A fitted model's guesses for possibly hypothetical materials (not simulated directly).

According to ML-r²SCAN, K3IrF7 (potassium iridium fluoride) (Cm) has a hole mass of 20 m_e.
According to ML-RPBE, a (0 0 1)-oriented surface of PtSiAu (Pbca) has an adsorption energy of CO by RPBE of -0.4 eV.
At the ML-r²SCAN level, amorphous K14S68Se18 (remark: a learned potential made the glass) shows a static dielectric constant of 6.7.
At the ML-r²SCAN level, TiNiZn6 intermetallic (Amm2) shows a plasma frequency of 3.6 eV.
According to ML-r²SCAN, ordered W0.5Mo0.5Re (Fm-3m) has a formation energy of 0.1 eV per atom.
At the ML-r²SCAN level, LiAs2OsO6 (P21/c) shows a shear modulus of 33 GPa.
According to ML-r2SCAN with hybrid band edges, a GaN channel with an amorphous ErN0.39O0.91 dielectric (remark: a learned potential made the glass; this method failed a lab check; 4f levels left out) has an electron barrier of 0.8 eV.
According to ML-DD-RSH-CAM, an As monovacancy (VAs) in chalcopyrite magnesium germanium diarsenide (remark: further charges may be stable) has a transition level above valence band (0/-1) of 0.8 eV.
At the ML-r2SCAN+rVV10 with HSE06 band edges level, a cubic ScPd3 (110) contact on cubic LaAlO3 (110) (remark: this method failed a lab check) shows an electron barrier of 1.2 eV.
At the ML-r²SCAN level, a (1 1 3)-oriented surface of IrIn6Bi2 intermetallic (Amm2) shows an adsorption energy of Cl by r2SCAN of -1.2 eV.
At the ML-r²SCAN level, Sr2Sc6In intermetallic (I4/mmm) shows a formation energy of 0.0 eV per atom.
According to ML-r2SCAN+rVV10 with HSE06 band edges, a hexagonal Ta2GaC (0001) contact on tetragonal ZnGeAs2 (110) (remark: this method failed a lab check) has an electron barrier of 0.3 eV.
According to ML-r²SCAN, the (001) surface of C19H15NOS2 (P21) (from the bulk band edges) has an ionization energy of 5.2 eV.
According to ML-r²SCAN, a neutral Zr monovacancy (VZr) in Zr3GaN (zirconium gallium nitride) (Cmcm) (Zr-rich growth conditions) has a formation energy of 3.7 eV.
According to ML-r2SCAN+rVV10, Sb (0001) on an orthorhombic perovskite-type LaScO3 (010) substrate (remark: this method failed a lab check) has a work of separation of 0.8 J/m².
According to ML-RPBE, a (0 1 1)-oriented surface of LiInTeSe (I212121) has an adsorption energy of O by RPBE of 1.3 eV.
At the ML-r2SCAN+rVV10 level, a (0001)-oriented surface of InAsSe3 (P31) shows a surface energy of 0.1 J/m².
At the ML-r2SCAN+rVV10 level, ordered Cs1.75K0.25NaMnBr3Cl3 (C2) shows a bulk modulus of 18 GPa.
According to ML-r²SCAN, Be2Al3PN6 (P31m) has an electronic permittivity by r2SCAN of 4.3.
According to ML-r²SCAN, LiCuAl2O4 (P-6m2) (remark: without LO-TO splitting) has a highest zone-center phonon of 827 cm⁻¹.
According to ML-r²SCAN, a (1 0 3)-oriented surface of RhPt2 intermetallic (I4/mmm) has a work function of 5.4 eV.
According to ML-r²SCAN, CaAuScS3 (calcium gold scandium sulfide) (Cmcm) has an electron effective mass of 1.0 electron masses.
At the ML-RPBE level, a (1 1 0)-oriented surface of Sr7UAl9Pd7 intermetallic (Cmc21) shows an adsorption energy of S by RPBE of -2.5 eV.
At the ML-DD-RSH-CAM level, a Cu interstitial (Cu(i)) in PbCu2S2 (lead copper sulfide) (P-3m1) (remark: further charges may be stable) shows a transition level above valence band (+1/0) of 1.3 eV.